Machine-learning estimates, not calculations

P21/c SrBiO3(010) on P42/mnm MnO2(110) / ML-r²SCAN+rVV10 / interfacial work of separation 2.3 J/m^2
TiAl3(001)/hexagonal C(0001) / ML-r²SCAN+rVV10 / interfacial work of separation 0.7 J/m^2